Machine-learning estimates, not calculations

Within ML-estimated HSE06, a complex of phosphorus substituting for gallium and zirconium at a gallium site in wurtzite GaN is found to have a binding energy (positive if they attract) (P_Ga(+2) + Zr_Ga(+1) → P_Ga–Zr_Ga(+3)) of -0.74 eV.